Surrogate-model predictions

With ML-estimated r2SCAN+rVV10, we obtain for LaNi2(110) (Fd-3m) on a ScAl3(111) (Pm-3m) substrate a separation work of 2.86 J m⁻².
With ML-estimated r2SCAN+rVV10, we obtain for R-3m Bi(0001) on Im-3m K(100) a separation work of 0.6 J m⁻².